Calculated results with some random noise added

monoclinic HfO2 (P21/c), Sr atom occupying a Hf site by approximate HSE06 (remark: the host may rearrange around Sr_Hf(+2); the host may rearrange around Sr_Hf(+1)) -> ε(+2/+1) referenced to the valence band edge 0.69 eV
zinc-blende InP, P substituting for In next to Mg on the In sublattice by approximate HSE06 -> E_B (neutral) 1.55 eV
TiO2 (P42/mnm), W_Ti-V_Ti pair with charge -2, rutile by approximate r2SCAN -> migration barrier (along [0 0 1]) 1.99 eV
bulk 2H-MoS2, interstitial H atom paired with W on the Mo sublattice at nearest-neighbour distance by approximate HSE06 -> binding energy for all-neutral constituents -0.25 eV
HfSiO4 (I41/amd), nearest-neighbour configuration of the La-on-Hf substitution and Si occupying one Hf site by approximate HSE06 (remark: the host may rearrange around La_Hf–Si_Hf(+1)) -> transition level above valence band (+2/+1) 0.19 eV
GaSb-I, nearest-neighbor pair of a Sb vacancy and Be at a Ga site by approximate HSE06 (remark: the host may rearrange around Be_Ga–v_Sb(-2)) -> transition level above valence band (0/-2) 0.45 eV
BN (P63/mmc), substitutional F on the N sublattice diffusing with a N vacancy in charge state +3, hexagonal by approximate r2SCAN (remark: r2SCAN's barrier changed by -0.39 eV from the smaller supercell to the larger, so it may not be converged in the cell's size; The guest and the vacancy have formal charges of one sign, so they may repel, and be kept together only by the definition; At the highest saddle the closed shell isn't the lowest electronic state) -> diffusion barrier (in all three dimensions) 4.48 eV
wurtzite BeO, single Li atom replacing Be directly beside a single Li atom replacing Be by approximate HSE06 -> fixed-charge binding energy for Li_Be(0) + Li_Be(+1) → Li_Be–Li_Be(+1) 0.6 eV
zinc-blende ZnS, V_S-V_S complex by approximate HSE06 -> transition level above valence band (0/-2) 2.98 eV
β-Si3N4 (P63/m), Hf on Si's site next to P on Si's site by approximate HSE06 -> +1/-1 thermodynamic level (from VBM) 3.52 eV
AlAs, Fe_Al–V_Al pair in charge state -3, zinc-blende, unpaired electrons: 5 by approximate r2SCAN -> migration barrier (in all three dimensions) 1.34 eV
4H-SiC, nearest-neighbour configuration of one O atom in an interstitial position and Al substituting for Si by approximate HSE06 -> binding energy (positive if they attract) (Al_Si(-1) + O_i(0) → Al_Si–O_i(-1)) -0.12 eV